Surrogate-model predictions for possibly hypothetical materials (not first-principles results)

We ran ML-r2SCAN+rVV10 on W(110) on TaC(110) (rock salt structure) (remark: this method failed a lab check) and found that its work of separation W_sep is 5.40 J m-2.
We ran ML-r2SCAN on a-TiHfZrCaOx (Ti:Hf:Zr:Ca = 67:18:8:7) (remark: a learned potential made the glass) and found that its static dielectric constant is 26.2.
We ran ML-r2SCAN on SrRuGa2 in P4/nmm and found that its Drude plasma energy ħΩ_p is 2.96 eV.
When Bi(0001) on V2O5(001) (shcherbinaite structure) is calculated with ML-r2SCAN+rVV10 (remark: this method failed a lab check), the work of separation W_sep is 0.49 J m-2.
When Pd (001) on top of W2C (111) (ζ-Fe2N structure) is calculated with ML-r2SCAN+rVV10 (remark: this method failed a lab check), the work of separation W_sep is 4.18 J m-2.
When WBaCo2B2 in Pmn21 is calculated with ML-r2SCAN, the predicted band-gap energy is 0.00 eV.
We ran ML-r2SCAN+rVV10 on the (1 0 0) facet of TlICl4 in I4/mcm (from the bulk band edges) and found that its ionization energy is 7.03 eV.
When a neodymium-on-cesium antisite defect in CsNdSiS4 in P212121 is calculated with ML-DD-RSH-CAM (remark: further charges may be stable; 4f levels left out), the donor level (+/0) above Ev is 3.67 eV.
We ran ML-r2SCAN with HSE06 band edges on Se vacancy in Mn16Cd3HgSe20 in I-4m2 (in the growth that favours it most) (remark: further charges may be stable) and found that its defect formation energy at mid-gap is 2.18 eV.
We ran ML-r2SCAN on AgAlTiO4 in P1 and found that its total (electronic + ionic) dielectric constant is 10.6.
When a hexagonal NbN (10-10)/CaTiO3 (010) Schottky contact is calculated with ML-r2SCAN+rVV10 with HSE06 band edges (remark: this method failed a lab check), the φBn is 1.08 eV.
We ran ML-r2SCAN+U on Y2Co(SO4)2(TeO3)2 in P-1 (at 300 kelvin) and found that its lattice thermal conductivity κ_pure of isotopically pure material is 1.59 W/m·K.